The room-temperature ML-estimated band gap energy of EuCuPS₄ comes to 2.1 eV.